# A fitted model's guesses for real and hypothetical materials (not simulated directly)

Hf₅MgCo₁₀S [P6₃mc] / ML-r²SCAN / cell volume per atom: 13.9 Å³/atom
RuO(SO4) [C2/c] / ML-r²SCAN / mean acoustic wave velocity: 4.12 km/s
CuZn(110)/LiGaO₂(010) interface / ML-r²SCAN+rVV10 / film–substrate separation: 2.01 Å
Dy₂Sc₁₂Sn₅ [Cmm2] / ML-r²SCAN / imaginary part of the interband dielectric function at 1.25 eV: 23.3
Mg2CrSi3O11 [Pc] / ML-r²SCAN+U / spacing between the uppermost valence band and the next one of like spin: 0.004 eV
Pt₂Sb₅Au₅ [C2/m] / ML-r²SCAN / unscreened plasma energy (minimum over polarisation directions): 4.18 eV
LaSbO₄ [I4₁/amd] / ML-r²SCAN shifted to the HSE06 gap / Vd: 37.1
ordered Cd₀.₅Zn₀.₅GeP₂ [I-4], hydrogen interstitial defect (Hᵢ) / ML-r²SCAN, against HSE06's band edges / min(ET − EV, EC − ET) for the deepest defect level: 0.53 eV
Zn2SnGe4O12 [P4/nbm] / ML-r²SCAN+U and HSE06 / vibrational part of the static dielectric constant: 6.5
ordered Cs₁.₅Rb₀.₅LiP [Pm] / ML-r²SCAN + SOC / conduction-band spin splitting Δc: 0.0 meV
TlInSe₃ [Cc] / ML-r²SCAN / highest figure of merit for piezoelectric energy harvesting: 1.63 GPa
Zr₂GaSb [P-6m2] / ML-r²SCAN / bulk/shear modulus ratio: 1.91